ML-r2SCAN+rVV10 predicts that Si0.6La0.31Al0.09O1.8 glass (remark: a learned potential made the glass) has a Young's modulus of 74 GPa.